# Properties predicted by machine learning for materials that may not exist (not first-principles results)

[an ML model of the study of a defect (r²SCAN, against HSE06's band edges)] triclinic C21H16OS (P-1), N replacing O (N_O) (remark: further charges may be stable): defect's formation energy in mid-gap, under the growth that favours it = 1.40 eV